{"formula": "Ba2B2O5 (barium pyroborate)", "sg": "P-1, triclinic", "xc": "ML-r²SCAN", "hole–LO-phonon Fröhlich coupling αh": 10.5}
{"formula": "TlBO3", "sg": "P-31c, trigonal", "xc": "ML-r²SCAN+rVV10 and r²SCAN", "hole–LO-phonon Fröhlich coupling αh": 4.1}
{"formula": "Ag2La2SrBa3Ge2S8", "sg": "P-1, triclinic", "xc": "ML-r²SCAN", "hole–LO-phonon Fröhlich coupling αh": 2.17}
{"formula": "SnAg2CaSe2S2", "sg": "C2, monoclinic", "xc": "ML-r²SCAN+rVV10 and r²SCAN", "hole–LO-phonon Fröhlich coupling αh": 1.29}
{"formula": "Pb2NaBrO6", "sg": "P21/c, monoclinic", "xc": "ML-r²SCAN", "hole–LO-phonon Fröhlich coupling αh": 6.8}
{"formula": "BaSe2 (barium diselenide)", "sg": "I4/mcm, tetragonal", "xc": "ML-r²SCAN", "hole–LO-phonon Fröhlich coupling αh": 1.68}
{"formula": "IrTiP", "sg": "F-43m, cubic", "xc": "ML-r²SCAN", "hole–LO-phonon Fröhlich coupling αh": 0.297}
{"formula": "HfCa6S8", "sg": "Fm-3m, cubic", "xc": "ML-r²SCAN+rVV10 and r²SCAN", "hole–LO-phonon Fröhlich coupling αh": 2.27}
{"formula": "Yb6BaSi7O24", "sg": "P21/m, monoclinic", "xc": "ML-r²SCAN", "hole–LO-phonon Fröhlich coupling αh": 8.9}
{"formula": "PdScSb", "sg": "F-43m, cubic", "xc": "ML-r²SCAN", "hole–LO-phonon Fröhlich coupling αh": 0.151}
{"formula": "IrSbSe", "sg": "P213, cubic", "xc": "ML-r²SCAN", "hole–LO-phonon Fröhlich coupling αh": 0.224}
{"formula": "In4SnS7", "sg": "Pc", "xc": "ML-r²SCAN", "hole–LO-phonon Fröhlich coupling αh": 3.7}
{"formula": "Cu2CdAl6Te4As5", "sg": "P-1, triclinic", "xc": "ML-r²SCAN+rVV10 and r²SCAN", "hole–LO-phonon Fröhlich coupling αh": 0.49}
{"formula": "GaCd2AgSe2S2", "sg": "Cm, monoclinic", "xc": "ML-r²SCAN+rVV10 and r²SCAN", "hole–LO-phonon Fröhlich coupling αh": 1.09}
{"formula": "CsTeF5", "sg": "Pnma", "xc": "ML-r²SCAN", "hole–LO-phonon Fröhlich coupling αh": 17.3}
{"formula": "SnCa6GeSe4S4", "sg": "P4/mmm, tetragonal", "xc": "ML-r²SCAN+rVV10 and r²SCAN", "hole–LO-phonon Fröhlich coupling αh": 1.45}
{"formula": "Mg15La2Sb3N9", "sg": "P-1, triclinic", "xc": "ML-r²SCAN", "hole–LO-phonon Fröhlich coupling αh": 1.37}
{"formula": "Ba2Se3S", "sg": "P1, triclinic", "xc": "ML-r²SCAN+rVV10 and r²SCAN", "hole–LO-phonon Fröhlich coupling αh": 2.73}
{"formula": "HgMg3S4", "sg": "Pmn21", "xc": "ML-r²SCAN", "hole–LO-phonon Fröhlich coupling αh": 2.47}
{"formula": "Sr3BaOSb2", "sg": "P4/mmm", "xc": "ML-r²SCAN", "hole–LO-phonon Fröhlich coupling αh": 1.28}
{"formula": "C19H17NS2", "sg": "P-1, triclinic", "xc": "ML-r²SCAN", "hole–LO-phonon Fröhlich coupling αh": 2.50}
{"formula": "CaAl2Te4", "sg": "I-4", "xc": "ML-r²SCAN+rVV10 and r²SCAN", "hole–LO-phonon Fröhlich coupling αh": 1.55}
{"formula": "ScCa2F7", "sg": "P21/c, monoclinic", "xc": "ML-r²SCAN", "hole–LO-phonon Fröhlich coupling αh": 17.0}
{"formula": "NiMg2Se2SO12", "sg": "P2/c, monoclinic", "xc": "ML-r²SCAN", "hole–LO-phonon Fröhlich coupling αh": 6.0}
{"formula": "AlGa2Sb3", "sg": "I-4m2, tetragonal", "xc": "ML-r²SCAN+rVV10 and r²SCAN", "hole–LO-phonon Fröhlich coupling αh": 0.069}
{"formula": "BaTi2GeO7", "sg": "P21", "xc": "ML-r²SCAN", "hole–LO-phonon Fröhlich coupling αh": 6.4}
{"formula": "ZrAgKS3", "sg": "Cmcm, orthorhombic", "xc": "ML-r²SCAN", "hole–LO-phonon Fröhlich coupling αh": 2.44}
{"formula": "Cu2CdO6Se", "sg": "P-1, triclinic", "xc": "ML-r²SCAN", "hole–LO-phonon Fröhlich coupling αh": 5.7}
{"formula": "Ag3(SO4)F", "sg": "P-43m", "xc": "ML-r²SCAN", "hole–LO-phonon Fröhlich coupling αh": 4.6}
{"formula": "Zr3GeO8", "sg": "I-42m, tetragonal", "xc": "ML-r²SCAN", "hole–LO-phonon Fröhlich coupling αh": 3.6}
{"formula": "TlNdB3ClO9", "sg": "R3m, rhombohedral", "xc": "ML-r²SCAN", "hole–LO-phonon Fröhlich coupling αh": 9.6}
{"formula": "CaMn3Ba2S6", "sg": "C2/m, monoclinic", "xc": "ML-r²SCAN+rVV10 and r²SCAN", "hole–LO-phonon Fröhlich coupling αh": 3.17}